# Estimates from a network trained on simulations for known or invented materials

Within ML-r2SCAN with HSE06 band edges, O vacancy in TiW2O7 in P21/c (remark: further charges may be stable) is found to have a trap level E$_t$ − E$_v$ (0/1−) of 1.0 eV.